Surrogate-model predictions (not calculations)

| Compound | Symmetry | Case | Theory | Remark | Result |
|---|---|---|---|---|---|
| GeSrAlTiON glass (19 at.% Ge, 15.6 at.% Sr, 5.5 at.% Al, 2.1 at.% Ti, 41.7 at.% O and 16.2 at.% N) | - | - | ML-r²SCAN | a learned potential made the glass | ΔEf -2.22 eV per atom |
| In0.6875Al0.3125P/Al0.25Ga0.75As on GaAs(001) | - | - | ML-HSE06+SOC | this method failed a lab check | ΔEc (Al0.25Ga0.75As relative to In0.6875Al0.3125P) -0.09 eV |
| boron phosphorus silicon oxide glass (B0.76P0.13Si0.11O1.685) | - | - | ML-r²SCAN+rVV10 | a learned potential made the glass | energy of formation -2.54 eV per atom |
| Ga0.875Al0.125Sb/InSb0.125As0.875 interface, coherently strained to (001)-oriented GaSb | - | - | ML-HSE06+SOC | this method failed a lab check | ΔEc (InAs0.875Sb0.125 relative to Al0.125Ga0.875Sb) -0.97 eV |
| SrSe3 | P-421m | Ge on Se's site | ML-HSE06 | further charges may be stable | (0/−) CTL above the VBM 1.34 eV |
| Cd0.125Zn0.875Se/In0.25Ga0.75As0.5625P0.4375 interface, coherently strained to (001)-oriented In0.25Al0.75P | - | - | ML-HSE06+SOC | this method failed a lab check | ΔEv (Zn0.875Cd0.125Se relative to In0.25Ga0.75As0.5625P0.4375) -0.69 eV |
| Sc2Cu4SiO9 | Pca21, No. 29 | neutral O vacancy (V_O), oxygen chemical potential at its upper limit | ML-r²SCAN | - | ΔEf 2.74 eV |
| RhIrZn4Ge2 | P-6m2, No. 187 | - | ML-r²SCAN | - | K0 143 GPa |
| Cu2InAlTe4 | I-42m, No. 121 | F substitutional on Te (F_Te), at the allowed chemical potentials that minimize its formation energy | ML-r²SCAN+rVV10 with HSE06 band edges | further charges may be stable | defect formation enthalpy with the Fermi energy at midgap 2.44 eV |
| Mg3Bi2 | P42/nmc | - | ML-r²SCAN+rVV10 | - | isotropic average of the lattice thermal conductivity tensor at 300 K without isotopic disorder (phonon Boltzmann equation, r2SCAN meta-GGA) 2.08 W/m·K |
| GaAlSe3 | Cmc21, No. 36 | T = 300 K | ML-r²SCAN+rVV10 | - | lattice thermal conductivity κl in the absence of isotopic disorder 5.7 W/m·K |
| AgAlSe2 | Pna21 | Se on Al's site | ML-HSE06 | further charges may be stable | (0/−) CTL above the VBM 1.11 eV |
| InAlF6 | Fm-3m, No. 225 | - | ML-HSEsol | - | E_f -3.25 eV per atom |
| Ba2AgLa2 | Immm, No. 71 | - | ML-r²SCAN | - | Drude plasma energy ħΩ_p 2.24 eV |
| SrPt2Bi2 | P4/nmm, No. 129 | (001) face | an ML model of the study of adsorption in HSE06 (starting from r²SCAN's structures) | - | energy of adsorption of NH3 from the Heyd–Scuseria–Ernzerhof (HSE06) functional -0.60 eV |
| SrPb2US6 | R3, No. 146 | (0001) face | ML-r²SCAN+rVV10 | - | E_vac − E_VBM 5.52 eV |